ML estimates for possibly hypothetical materials:

When Ba2CoHg in R3m, No. 160 is calculated with ML-r²SCAN+rVV10, the mean interband ε2 from 800 to 2500 nm is 25.5.
We ran ML-DFT-r2SCAN on Sr3ScIn4 in P4/mmm and found that its mean interband ε2 from 800 to 2500 nm is 27.4.
We ran ML-DFT-r2SCAN on Ca2Zn2Mn in C2/c, No. 15 and found that its mean interband ε2 from 800 to 2500 nm is 42.2.
We ran ML-DFT-r2SCAN on Si12Al6In in R-3m, No. 166 and found that its mean interband ε2 from 800 to 2500 nm is 15.1.
We ran ML-DFT-r2SCAN on Sr2Pt2Mg in C2/m, No. 12 and found that its mean interband ε2 from 800 to 2500 nm is 26.8.
We ran ML-DFT-r2SCAN on Zr3Co3NiSn3 in P3m1 and found that its mean interband ε2 from 800 to 2500 nm is 14.7.
We ran ML-DFT-r2SCAN on Tb3Y2MnGa11Rh3 in Pnnm and found that its mean interband ε2 from 800 to 2500 nm is 31.9.
We ran ML-DFT-r2SCAN on Ba2AuSn in Fm-3m, No. 225 and found that its mean interband ε2 from 800 to 2500 nm is 14.6.